# Neural-network predictions for possibly hypothetical materials

With ML-HSE06 on a learned potential's paths, we obtain for O vacancy migration in BaV2O6 (barium metavanadate) in Pbam, No. 55 (ion charge: -2, path: the easiest) a migration barrier of 0.38 eV.
With ML-HSE06+D3, we obtain for NbPrSrBaO6 in P21, No. 4 (remark: 4f levels left out) a predicted band gap of 4.85 eV.
Calculations on ZnYF8 in P-421m, No. 113 with ML-r²SCAN (remark: without LO-TO splitting) yield a top optical phonon of 645 cm⁻¹.
With ML-r²SCAN, we obtain for WNiIn in Imm2 a plasma frequency of 4.37 eV.
With ML-r²SCAN, we obtain for the (0001) surface of PaNi3 in R-3m a surface energy of 1.74 J/m².
Calculations on Ag2CdSnSe4 in Pc with ML-r²SCAN (remark: without LO-TO splitting) yield a top optical phonon of 226 cm⁻¹.
With an ML model of a dielectric-dependent hybrid with spin–orbit coupling, we obtain for SrHfO3/Ba0.5Ca0.5SnO3 on CaTiO3(001) (remark: this method failed a lab check) an electron barrier from the first layer into the second of -2.09 eV.
With ML-r²SCAN+rVV10, we obtain for Si4H8CaO10P2 in P2/c, No. 13 a mean electron mass of 0.85 electron masses.
Calculations on Dy3TiO6 in P-1 with ML-r²SCAN+U yield a mean electron mass of 4.2 electron masses.
Calculations on the AlAs1−xPx (x = 0.1875)/InxAl1−xP (x = 0.375) interface grown on GaAs(001) with ML-HSE06 with spin–orbit coupling (remark: this method failed a lab check) yield an electron barrier from the first layer into the second of 0.00 eV.
With ML-r²SCAN+rVV10, we obtain for amorphous Mo55N24B21 at 2.785 g/cm³ (remark: a learned potential made the glass) a Young's modulus of 334 GPa.
With ML-HSE06 with spin–orbit coupling, we obtain for the AlAs1−xPx (x = 0.25)/GaAs1−xPx (x = 0.9375) interface grown on In0.0625Al0.9375As(110) (remark: this method failed a lab check) an electron barrier from the first layer into the second of -0.02 eV.
Calculations on monoclinic AlNbO4 (001) with a trigonal ZrS2 (0001) overlayer with ML-r²SCAN+rVV10 (remark: this method failed a lab check) yield a work of separation of 0.30 J/m².
With ML-r²SCAN with HSE06 band edges, we obtain for Er on Sr's site in SrCa3Ge2 in Pmc21 (remark: further charges may be stable; 4f levels left out) a transition level above valence band (+1/0) of 0.82 eV.
With ML-r²SCAN, we obtain for a film of Co on In2AsP (110) an interface energy of 1.52 J/m².
With ML-r²SCAN, we obtain for Sr2OCl2 in Ibam, No. 72 a hole mass of 4.6 m_e.
Calculations on CaTa5Zn2IrO18 in C2/m with ML-r²SCAN (remark: without LO-TO splitting) yield a top optical phonon of 898 cm⁻¹.
Calculations on Sr5Sb2O2 in P4/mmm, No. 123 with ML-HSE06, on the structure from r²SCAN yield an electronic permittivity in HSE06 of 6.32.
With ML-r²SCAN, we obtain for AuPd8GaMgLa3 in R3m, No. 160 a bulk modulus of 105 GPa.
Calculations on In2IrRh in Pmmm, No. 47 with ML-r²SCAN yield an energy of formation of -0.33 eV per atom.
Calculations on SixZr1−xO2 (x = 0.7)/Si with ML-r²SCAN with hybrid band edges (remark: a learned potential made the glass; this method failed a lab check) yield an electron barrier of 2.29 eV.
With ML-r²SCAN+rVV10, we obtain for amorphous germanium zinc indium oxide (Zn/(Ge+Zn+In) = 0.32, In/(Ge+Zn+In) = 0.2) (remark: a learned potential made the glass) a Young's modulus of 83 GPa.
Calculations on ZrS3 monolayer/Au (110) with ML-r²SCAN+rVV10 with HSE06 band edges (remark: this method failed a lab check) yield an electron barrier of 0.11 eV.
With ML-HSE06 with spin–orbit coupling, we obtain for the Ge/Ge1−xSnx (x = 0.03125) interface grown on Si(001) (remark: this method failed a lab check) a hole barrier from the first layer into the second of -0.07 eV.
Calculations on a-Sn-Zr-Te (39 at.% Zr and 10 at.% Te, balance Sn) with ML-r²SCAN+rVV10 (remark: a learned potential made the glass) yield a Young's modulus of 67 GPa.
With ML-HSE06 with spin–orbit coupling, we obtain for In0.0625Al0.9375P/Al0.1875Ga0.8125P0.875Sb0.125 on Al0.8125Ga0.1875P(001) (remark: this method failed a lab check) an electron barrier from the first layer into the second of 0.39 eV.
With ML-r²SCAN, we obtain for TaCa2N3 in Cmc21, No. 36 (remark: without LO-TO splitting) a top optical phonon of 848 cm⁻¹.
With ML-r²SCAN with HSE06's shift, we obtain for amorphous tin zinc silicon oxide (Zn/(Sn+Zn+Si) = 0.15, Si/(Sn+Zn+Si) = 0.11) (remark: a learned potential made the glass; this method failed a lab check) a predicted Tauc gap of 2.42 eV.
Calculations on half-Heusler BiNiGd with ML-HSE yield an electronic permittivity of 18.3.
Calculations on a neutral Si vacancy in Tl2SiSe3 in P-1 (Si-rich) with ML-r²SCAN+rVV10 yield a defect formation energy of 2.71 eV.
Calculations on TiTaVCo3Ge2Bi in Cm, No. 8 with ML-r²SCANh yield an electronic permittivity of 19.2.
Calculations on the Lu–Al2O3 interface with ML-r²SCAN (remark: a learned potential made the glass) yield a unrelaxed work of separation of 4.58 J/m².